Neural-network predictions:

When Na3InTe3 in C2/m is calculated with ML-r2SCAN+rVV10, the electron effective mass is 0.4 m_e.
We ran ML-r2SCAN+U on CuCrF$_5$ in C2/m and found that its electron effective mass is 5 m_e.
We ran ML-DFT-r2SCAN on niobium pentoxide in P2/m and found that its electron effective mass is 0.9 m_e.
We ran ML-r2SCAN+U on AcSbO$_3$ in Pnma and found that its electron effective mass is 1.2 m_e.